Machine-learning estimates, not calculations

ML-predicted r2SCAN+rVV10 gives MoSi$_2$(001) (I4/mmm)/Bi$_2$Sn$_2$O$_7$(110) (Fd-3m) (remark: this method failed a lab check: work of separation) a work of separation W$_{sep}$ of 1.53 J m⁻². ML-predicted r2SCAN+rVV10 gives Pm-3m SrTiO3(110) on Fddd Ag2SO4(011) a work of separation W$_{sep}$ of 1.41 J m⁻². ML-predicted r2SCAN+rVV10 gives Fm-3m ScSb(100) on P6/mmm VB2(10-12) a work of separation W$_{sep}$ of 2.81 J m⁻². ML-predicted r2SCAN+rVV10 predicts that P63/mmc TiSe(10-10) on Fm-3m LuS(100) has a work of separation W$_{sep}$ of 0.78 J m⁻². ML-predicted r2SCAN+rVV10 gives PbTe(100) (Fm-3m)/ZrS$_2$(0001) (P-3m1) a work of separation W$_{sep}$ of 0.37 J m⁻². ML-predicted r2SCAN+rVV10 gives TiSi$_2$(111) (Fddd)/GaSe(0001) (P-6m2) (remark: this method failed a lab check: work of separation) a work of separation W$_{sep}$ of 0.29 J m⁻². ML-predicted r2SCAN+rVV10 predicts that Ni$_3$Se$_2$(10-11) (R32)/CuAu$_3$(111) (Pm-3m) has a work of separation W$_{sep}$ of 1.31 J m⁻². ML-predicted r2SCAN+rVV10 predicts that NbPd$_3$(112) (I4/mmm)/CaAg(010) (Cmcm) has a work of separation W$_{sep}$ of 2.35 J m⁻². ML-predicted r2SCAN+rVV10 predicts that TiRe(110) (Pm-3m)/TaB$_2$(10-11) (P6/mmm) has a work of separation W$_{sep}$ of 4.95 J m⁻². ML-predicted r2SCAN+rVV10 gives V$_3$B$_2$(110) (P4/mbm)/SrP(10-10) (P-62m) (remark: this method failed a lab check: work of separation) a work of separation W$_{sep}$ of 2.85 J m⁻². ML-predicted r2SCAN+rVV10 gives R-3m RbLuO2(10-14) on P42/mnm GeO2(110) a work of separation W$_{sep}$ of 0.91 J m⁻². ML-predicted r2SCAN+rVV10 gives Pa-3 SrN2O6(100) on P63mc GaN(11-20) a work of separation W$_{sep}$ of 0.55 J m⁻².